Estimates, from a fitted model

For each compound: ML-estimated polycrystalline shear modulus [GPa]; ML-estimated heat conductivity [W/(cm K)]; ML-estimated bulk modulus [GPa]; ML-estimated highest phonon frequency [cm-1]
Tb0.94Sm0.06 (P63/mmc, hexagonal) 21.7 0.066 39 130
Ti3GaC 101 0.19 150 667
RuC7 142 0.60 200 1474
Mn0.52Ir0.48 151 0.58 220 242
V3Pt4Sb4 43.1 0.045 140 239
Cd3Fe2Ge3O12 56 0.045 160 799
CaAl2Dy2O7 111 0.031 190 757
Sn2BS 29.1 0.19 60 661